Approximate values from a learned model for real and hypothetical materials.

Task: estimate the ML-r2SCAN+rVV10 result for Li(110)/Mg(0001), fit 3 (remark: this method failed a lab check).
Answer: work of separation 1.1 J m⁻²

Task: estimate the ML-HSE06 result for a vanadium atom occupying a Cd lattice site in ordered Cd₀.₅Zn₀.₅Te (R3m, no. 160) (remark: further charges may be stable).
Answer: (+1/0) thermodynamic transition level above the valence band edge 0.6 eV

Q: What does ML-r2SCAN+rVV10 give for Co(0001) in contact with scheelite-type CaMoO₄(112) (remark: this method failed a lab check)?
A: The work of separation is 0.9 J m⁻².

Task: estimate the ML-r2SCAN result for Ti6SiO (P4mm).
Answer: estimated band gap 0.0 eV

Task: estimate the ML-HSE06 + SOC result for the CdTe/Hg₀.₁₈₇₅Mg₀.₈₁₂₅Se₀.₁₂₅Te₀.₈₇₅ interface, coherently strained to (001)-oriented CdTe (remark: this method failed a lab check).
Answer: E_c(Hg₀.₁₈₇₅Mg₀.₈₁₂₅Se₀.₁₂₅Te₀.₈₇₅) - E_c(CdTe) 0.3 eV

Task: estimate the ML-r2SCAN+rVV10 result for Mg₂ZnTe₃ (Imm2, no. 44).
Answer: shear modulus 16 GPa

Task: estimate the ML-r2SCAN result for Ti₃ZnAl₂ (P4/mmm, no. 123).
Answer: bulk elastic modulus 118 GPa

Task: estimate the ML-r2SCAN with HSE06 band edges result for YIr on 6H-SiC(000-1) (remark: this method failed a lab check).
Answer: E_c − E_F at the interface 1.6 eV